{"compound": "Mo(110) on CaMoO4(112)", "method": "ML-r2SCAN+rVV10 with HSE06 band edges", "electron barrier [eV]": 0.60}
{"compound": "Bi(0001) on bixbyite-structured In2O3(110)", "method": "ML-r2SCAN+rVV10 with HSE06 band edges", "electron barrier [eV]": 0.12}
{"compound": "CuPd(110) on Y2O3(110)", "method": "ML-r2SCAN+rVV10 with HSE06 band edges", "electron barrier [eV]": 2.82}
{"compound": "Rh(111) on CaTiO3(100)", "method": "ML-r2SCAN+rVV10 with HSE06 band edges", "electron barrier [eV]": 0.44}
{"compound": "Pt(001) on BaO(110)", "method": "ML-r2SCAN+rVV10 with HSE06 band edges", "electron barrier [eV]": 1.31}
{"compound": "Tl(0001) on ZnAl2O4(001)", "method": "ML-r2SCAN+rVV10 with HSE06 band edges", "electron barrier [eV]": 2.06}
{"compound": "Cd(0001) on Li2O(111) (antifluorite structure)", "method": "ML-r2SCAN+rVV10 with HSE06 band edges", "electron barrier [eV]": 4.73}
{"compound": "TiAl(101) on YF3(111) (β-YF3 structure)", "method": "ML-r2SCAN+rVV10 with HSE06 band edges", "electron barrier [eV]": 3.29}
{"compound": "Ta(110) on AlPO4(10−12)", "method": "ML-r2SCAN+rVV10 with HSE06 band edges", "electron barrier [eV]": 2.82}
{"compound": "Sc(0001) on Li3PO4(110)", "method": "ML-r2SCAN+rVV10 with HSE06 band edges", "electron barrier [eV]": 2.86}
{"compound": "TiN(001) on CaZrO3(001)", "method": "ML-r2SCAN+rVV10 with HSE06 band edges", "electron barrier [eV]": 1.17}
{"compound": "V(110) on ZnGa2O4(001)", "method": "ML-r2SCAN+rVV10 with HSE06 band edges", "electron barrier [eV]": 0.28}
{"compound": "Re(0001) on baddeleyite-structured HfO2(−111)", "method": "ML-r2SCAN+rVV10 with HSE06 band edges", "electron barrier [eV]": 2.03}
{"compound": "Rh(111) on corundum-structured In2O3(11−20)", "method": "ML-r2SCAN+rVV10 with HSE06 band edges", "electron barrier [eV]": -0.15}
{"compound": "V(110) on Y2Si2O7(110)", "method": "ML-r2SCAN+rVV10 with HSE06 band edges", "electron barrier [eV]": 1.69}
{"compound": "Pt(111) on SrMoO4(112)", "method": "ML-r2SCAN+rVV10 with HSE06 band edges", "electron barrier [eV]": 1.92}